Surrogate-model predictions

According to surrogate HSE06, S_C + V_C complex in the 0 charge state in SiC (4H) has a migration barrier of 4.11 eV.